These notes report only estimates from a machine-learned model of what the named methods would give, not calculations or measurements. Some random noise has been added.

[ML-r2SCAN+rVV10] The film-substrate work of separation (including relaxation, with the impurity remaining on the surface where it is more stable) for a layer of Co(0001) on a substrate of VB(111) with H at an areal density of 4.3 nm^-2 sandwiched between them (remark: this method has passed no lab check, and failed one on pairs that react) is 4.12 J m-2.
With ML-r2SCAN+rVV10, the relaxed separation work (lower of the values for leaving the impurity on the film or on the substrate) for the TiN(001)-on-baddeleyite-type HfO₂(111) interface carrying 0.33 ML of Zr (remark: this method failed a lab check: a work of adhesion's change between two substrates) is 2.0 J m-2.
With the ML-r2SCAN meta-GGA functional, the relaxed separation energy per unit area for TaSi₂(0001) covered first with 10.2 atoms/nm² of F and then with Al₃Sc(111) (remark: not checked against measurements) works out to 0.7 J m-2.
At the ML-r2SCAN meta-GGA level, the work of adhesion (energy per area to part the interface into relaxed surfaces, leaving the impurity where the energy is lower) for the Rh(001)/baddeleyite-type HfO₂(-111) stack with O impurities at 5.7e14 cm⁻² between the layers (remark: not checked against measurements) is 0.9 J m-2.
Applied to the Pt₃Sn(111)-on-InTaO₄(010) interface carrying H at a dose of 1.1e15 cm^-2 (remark: this method failed a lab check: a work of adhesion's change between two substrates), ML-r2SCAN+rVV10 gives the relaxed separation energy per unit area as 1.09 J m-2.
At the ML-r2SCAN meta-GGA level, the relaxed interfacial work of separation for Pd(111) bonded to RuO₂(100) with a sheet density of 1.4e15 F atoms per cm² in between (remark: not checked against measurements) is about 1.4 J m-2.
